These calculated values have been blurred a little, so none is exact

Calculations on a Ta_Hf substitution paired with a missing Zr atom in HfZrO4 in Pc (an ordered alloy) with approximate HSE06 (remark: Ta_Hf–v_Zr(+1) can rearrange into a lower defect; the host may rearrange around Ta_Hf–v_Zr(+1); Ta_Hf–v_Zr can rearrange into a lower defect; v_Zr(0) can rearrange into a lower defect; the host may rearrange around v_Zr(0); v_Zr can rearrange into a lower defect) yield a binding energy (positive if they attract) (Ta_Hf(+1) + v_Zr(0) → Ta_Hf–v_Zr(+1)) of -0.16 eV.
Calculations on the nearest-neighbour pair of B substituting for Si and Mg substituting for Si in 4H-SiC with approximate HSE06 (remark: B_Si–Mg_Si can rearrange into a lower defect) yield a -2/-3 ionization level above the VBM of 1.97 eV.